Task: estimate the ML-r²SCAN with HSE06's shift result for a-SiTaOxNy (Si:Ta = 71:29, O:N = 67:33) (remark: a learned potential made the glass; this method failed a lab check).
Answer: predicted optical band gap Eg from the Tauc plot 3.79 eV

Task: estimate the ML-r²SCAN with HSE06's shift result for a-Si0.68Sc0.16B0.16O1.84 (remark: a learned potential made the glass; this method failed a lab check).
Answer: predicted optical band gap Eg from the Tauc plot 6.43 eV

Task: estimate the ML-r²SCAN with HSE06's shift result for a-Ta0.63Ge0.37O2.315 (remark: a learned potential made the glass; this method failed a lab check).
Answer: predicted optical band gap Eg from the Tauc plot 4.92 eV

Task: estimate the ML-r²SCAN with HSE06's shift result for a-BiWOxNy (Bi:W = 75:25, O:N = 50:50) (remark: a learned potential made the glass; this method failed a lab check).
Answer: predicted optical band gap Eg from the Tauc plot 2.43 eV